A fitted model's guesses for known or invented materials (not first-principles results).

crystal  theory  remark  Ev(first layer) - Ev(second layer) [eV]
AlAs0.75P0.25/In0.75Ga0.25P on GaAs(001)  ML-HSE06 + spin-orbit coupling  this method failed a lab check  -0.25
interface of ZnxMg1−xSe (x = 0.4375) with GaAs1−xPx (x = 0.0625) on In0.1875Al0.8125P(001)  ML-HSE06 + spin-orbit coupling  this method failed a lab check  -1.35